RbSbSe2 (C2/c, monoclinic), neutral v(Sb) defect, μ_Sb at the Sb-rich limit | ML-r2SCAN+rVV10 | formation energy: 2.06 eV
orthorhombic lithium orthothiostannate, neutral v(S) defect, μ_S at the S-rich limit | ML-r2SCAN+rVV10 | formation energy: 1.78 eV